Surrogate-model predictions for known or invented materials (not calculations).

CsBSe3 [P21/c]; ML-r²SCAN; compression modulus 15.3 GPa
SrAu3Al2 [Cmcm]; ML-r²SCAN; ΔE_f -0.67 eV/atom
Ca6Mg4Pd6Rh [P312]; ML-r²SCAN; ΔE_f -0.58 eV/atom
Rb2AsH [Cmcm]; ML-r²SCAN+rVV10; hole effective mass 2.63 mₑ
Mg3Ti3ZnFeTe4O24 [Cmcm], T = 300 K; ML-r²SCAN+U; κ_L (isotopically pure) 6.8 W m⁻¹ K⁻¹
CuAl2Si2O7F2 [Pnma]; ML-r²SCAN and HSE06; optical dielectric constant 2.66
BeTi on a-HfO2, with 7 interfacial O atoms per nm²; ML-r²SCAN (remark: a learned potential made the glass); rigid work of separation 3.45 J m-2
1L PdS2 contacted by As(01-12); ML-r²SCAN+rVV10; unrelaxed W_sep 0.34 J m-2
(0001) PtAg5 surface [P-62m]; ML-r²SCAN; Cl adsorption energy (r2SCAN) -0.88 eV
Fm-3m BaO(100)/Pnnm FeAs2(010); ML-r²SCAN+rVV10 (remark: this method failed a lab check); work per unit area to separate the interface into two free surfaces 0.45 J m-2
BaSrSiSe4 [P21/m]; ML-HSE06; predicted energy gap 3.11 eV
La2GeWO8 [I-4]; ML-r²SCAN; optical dielectric constant 4.16